Machine-learning estimates, not calculations

Within ML-HSE06, the first-neighbour pair formed by one C atom in an interstitial position and Ti on the C sublattice in 3C-SiC [F-43m] (remark: shallow levels aren't counted) is found to have a location of ε(+3/+2) above the valence band edge of 0.44 eV.